Surrogate-model predictions

TaB2(0001) (P6/mmm) grown on TbMg(100) (Pm-3m) by surrogate r²SCAN+rVV10 → work of separation 3.9 J m-2